| crystal | space group | case | functional | result |
|---|---|---|---|---|
| Ag3PTe2S2 | Pmn21, No. 31 | 300 K | ML-DFT-r2SCAN | monoisotopic lattice thermal conductivity 0.3 W/m-K |
| Th3HfO8 | P21/c, No. 14 | 300 K | ML-DFT-r2SCAN | monoisotopic lattice thermal conductivity 5 W/m-K |
| Y2Ge3N4 | P-421m, No. 113 | temperature: 300 | ML-DFT-r2SCAN | r2SCAN-BTE orientationally averaged lattice thermal conductivity at room temperature in the isotopically pure limit 3.2 W/m-K |
| K2Cd3F8 | R-3m, No. 166 | 300 K | ML-DFT-r2SCAN | monoisotopic lattice thermal conductivity 2.1 W/m-K |
| Li3GdP2 | P-3m1, No. 164 | - | ML-DFT-r2SCAN | r2SCAN-BTE orientationally averaged lattice thermal conductivity at room temperature in the isotopically pure limit 4 W/m-K |
| PbCdNiO4 | Imma, No. 74 | 300 K | ML-r2SCAN+U | monoisotopic lattice thermal conductivity 10 W/m-K |
| SrSiN2 | Cmce, No. 64 | temperature: 300 | ML-DFT-r2SCAN | r2SCAN-BTE orientationally averaged lattice thermal conductivity at room temperature in the isotopically pure limit 7 W/m-K |
| Cu2Th3S7 | P21/c | temperature: 300 | ML-DFT-r2SCAN | r2SCAN-BTE orientationally averaged lattice thermal conductivity at room temperature in the isotopically pure limit 1.3 W/m-K |
| K8Sb7Te8PSe7O | P21/c, No. 14 | 300 K | ML-DFT-r2SCAN | monoisotopic lattice thermal conductivity 0.4 W/m-K |
| Er8TaV7Se4O28 | Cmcm, No. 63 | 300 K | ML-r2SCAN+U | monoisotopic lattice thermal conductivity 3 W/m-K |
| Rb3W2Br9 | P63/mmc | at 300 K | ML-r2SCAN+U+rVV10 | monoisotopic lattice thermal conductivity 0.3 W/m-K |
| MnZnBi8S14 | P21, No. 4 | 300 K | ML-DFT-r2SCAN | monoisotopic lattice thermal conductivity 0.8 W/m-K |
| TlCoAs3S6 | P31c, No. 159 | 300 K | ML-DFT-r2SCAN | monoisotopic lattice thermal conductivity 0.6 W/m-K |
| Tl4MoO5 | I-4, No. 82 | 300 K | ML-DFT-r2SCAN | monoisotopic lattice thermal conductivity 0.6 W/m-K |
| Cd2HgCa2Se5 | I-4m2, No. 119 | - | ML-r2SCAN+rVV10 | r2SCAN-BTE orientationally averaged lattice thermal conductivity at room temperature in the isotopically pure limit 0.9 W/m-K |
| NaNp5S8 | I-4, No. 82 | temperature: 300 | ML-r2SCAN+rVV10 | r2SCAN-BTE orientationally averaged lattice thermal conductivity at room temperature in the isotopically pure limit 1.5 W/m-K |
| SrAl(BO3)F2 | P-62c, No. 190 | - | ML-DFT-r2SCAN | r2SCAN-BTE orientationally averaged lattice thermal conductivity at room temperature in the isotopically pure limit 1.8 W/m-K |
| ordered Mg0.5Zn0.5S | I-42d, No. 122 | temperature: 300 | ML-r2SCAN+rVV10 | r2SCAN-BTE orientationally averaged lattice thermal conductivity at room temperature in the isotopically pure limit 16 W/m-K |
| ordered Sr1.5Ca0.5MgCl6 | P1, No. 1 | - | ML-DFT-r2SCAN | r2SCAN-BTE orientationally averaged lattice thermal conductivity at room temperature in the isotopically pure limit 0.6 W/m-K |
| In2CrO6 | C2/c | at 300 K | ML-DFT-r2SCAN | monoisotopic lattice thermal conductivity 1.7 W/m-K |
| NaAcS2O8 | P2/c, No. 13 | 300 K | ML-DFT-r2SCAN | monoisotopic lattice thermal conductivity 1.2 W/m-K |
| C12H11ClO | Cc, No. 9 | 300 K | ML-DFT-r2SCAN | monoisotopic lattice thermal conductivity 1.4 W/m-K |
| BiPdVO5 | P-1, No. 2 | 300 K | ML-DFT-r2SCAN | monoisotopic lattice thermal conductivity 4 W/m-K |
| CoGeTe3 | R-3, No. 148 | 300 K | ML-r2SCAN+rVV10 | monoisotopic lattice thermal conductivity 11 W/m-K |
| SrZn2MoN4 | Pmn21, No. 31 | 300 K | ML-DFT-r2SCAN | monoisotopic lattice thermal conductivity 6 W/m-K |
| AgScS2 | P63/mmc, No. 194 | 300 K | ML-DFT-r2SCAN | monoisotopic lattice thermal conductivity 4 W/m-K |
| NaSc(SeO3)2 | Pnma, No. 62 | 300 K | ML-DFT-r2SCAN | monoisotopic lattice thermal conductivity 1.5 W/m-K |
| CaTaO2N | Pna21, No. 33 | 300 K | ML-DFT-r2SCAN | monoisotopic lattice thermal conductivity 4 W/m-K |
| PbSeO4 | I41/amd | at 300 K | ML-DFT-r2SCAN | monoisotopic lattice thermal conductivity 1.3 W/m-K |
| YBi23Ge2O40 | P1, No. 1 | - | ML-DFT-r2SCAN | r2SCAN-BTE orientationally averaged lattice thermal conductivity at room temperature in the isotopically pure limit 0.9 W/m-K |
| Li4CrVO6 | P4322 | at 300 K | ML-r2SCAN+U | monoisotopic lattice thermal conductivity 7 W/m-K |
| ZnSiSn2N4O7 | P-1, No. 2 | - | ML-DFT-r2SCAN | r2SCAN-BTE orientationally averaged lattice thermal conductivity at room temperature in the isotopically pure limit 1.5 W/m-K |